Estimated by a model fitted to DFT

## monoclinic ZrO2 [P21/c], interstitial Fe next to interstitial Na
ML-estimated HSE06 results
binding energy of the complex (Feᵢ[-] + Naᵢ[0] -> (Feᵢ-Naᵢ)[-], positive means attraction): 0.59 eV

## monoclinic HfO2 [P21/c], Ba on Hf's site next to Sr on Hf's site
ML-HSE06 results
binding energy of the complex (Ba_{Hf}[0] + Sr_{Hf}[2-] -> (Ba_{Hf}-Sr_{Hf})[2-], positive means attraction): 1.03 eV

## 4H-SiC [P6₃mc], Si-site Ag neighboring C-site As
ML-predicted HSE06 results
binding energy of the complex (Ag_{Si}[-] + As_{C}[+] -> (Ag_{Si}-As_{C})[0], positive means attraction): 0.97 eV